Na5La2N (P-3m1) / ML-r2SCAN / room-temperature resistivity 15.6 micro-ohm cm
Fe2As/InP (110) Schottky contact / ML-r2SCAN / specific interface energy γ_i 1.47 J/m2
trigonal Lu6Mg3Ag12Sn5 (P3, No. 143) / ML-r2SCAN / shear elastic modulus 32.8 GPa
C2/m AlWO4(20-1) on Pnma La2TiO5(001) / ML-r²SCAN+rVV10 with HSE06 band edges / VBO (AlWO4 relative to La2TiO5) 0.07 eV
(10-110)-oriented rhombohedral Hf4TiC5 surface (R-3m, No. 166) / ML-RPBE / CO adsorption energy (RPBE) -1.16 eV
C10H22N4S2 (P21/c) / ML-HSE06 / estimated electronic band gap 4.97 eV
ZrPt2 (P6/mmm), (10-11) surface / ML-RPBE / RPBE-calculated nitrogen adsorption energy ΔE_N* -0.36 eV
GaSb–In0.1875Al0.125Ga0.6875Sb heterointerface on a (001) InAs substrate / ML-HSE06 + spin-orbit coupling (remark: this method failed a lab check) / VBO (GaSb relative to In0.1875Al0.125Ga0.6875Sb) -0.02 eV
orthorhombic Lu2Se2S (Immm, No. 71) / ML-HSE06 / estimated electronic band gap 1.97 eV
triclinic Ba2PbAmO6 (P-1, No. 2), neutral O vacancy (V_O), O-rich / ML-r2SCAN / formation enthalpy 2.53 eV
Ta5Sb4/AlN (0001) Schottky contact / ML-r2SCAN / specific interface energy γ_i 2.21 J/m2
orthorhombic SrAl4O7 (Pnma, No. 62) / ML-HSEsol / electronic dielectric constant 2.62